Surrogate-model predictions

## cubic NiSi2(110)/cubic VTc(110) interface
ML-r²SCAN+rVV10 results
work of separation: 4.27 J/m²

## rhombohedral B6O(0001)/cubic K2Pt(111) interface
ML-r²SCAN+rVV10 results
work of separation: 2.77 J/m²

## Mo2N(001) (anti-anatase structure)–Cr(110) interface
ML-r²SCAN+rVV10 results
remark: this method has passed no lab check, and failed one on pairs that react
work of separation: 3.97 J/m²

## I4/mcm Ta2B(101) on P63/mmc NiAs(10-11)
ML-r²SCAN+rVV10 results
work of separation: 4.15 J/m²

## Cmcm TaB(111) on P42/mnm SnO2(110)
ML-r²SCAN+rVV10 results
remark: this method failed a lab check: work of separation
work of separation: 2.35 J/m²

## Fm-3m Li2Te(110) on F-43m ZnS(110)
ML-r²SCAN+rVV10 results
work of separation: 0.42 J/m²

## tetragonal CuAu(110)/hexagonal WB2(0001) interface
ML-r²SCAN+rVV10 results
work of separation: 4.23 J/m²

## trigonal Ta2N(10-10)/tetragonal NiSi3P4(102) interface
ML-r²SCAN+rVV10 results
remark: this method failed a lab check: work of separation
work of separation: 2.81 J/m²

## WSi2(110) (molybdenum disilicide structure)–Pb(111) interface
ML-r²SCAN+rVV10 results
remark: this method has passed no lab check, and failed one on pairs that react
work of separation: 1.53 J/m²

## Fddd TiSi2(111) on Pm-3m TbHg(100)
ML-r²SCAN+rVV10 results
work of separation: 2.93 J/m²

## cubic YRh2(110)/HfO2(100) [Pca21] interface
ML-r²SCAN+rVV10 results
remark: this method failed a lab check: work of separation
work of separation: 2.03 J/m²

## Na2O(110) (antifluorite structure)–La(111) interface
ML-r²SCAN+rVV10 results
remark: this method failed a lab check: a work of adhesion's change between two substrates
work of separation: 1.49 J/m²

## C2/m CoGe(110) on P63mc CuI(10-10)
ML-r²SCAN+rVV10 results
remark: this method failed a lab check: work of separation
work of separation: 1.12 J/m²

## trigonal BiPO4(0001)/hexagonal LaSeF(0001) interface
ML-r²SCAN+rVV10 results
work of separation: 1.36 J/m²

## BeAl2O4(100) (olivine structure)–Ru(0001) interface
ML-r²SCAN+rVV10 results
remark: this method failed a lab check: a work of adhesion's change between two substrates
work of separation: 1.69 J/m²

## Im-3m Cs(110) on Fm-3m TbTe(100)
ML-r²SCAN+rVV10 results
work of separation: 0.48 J/m²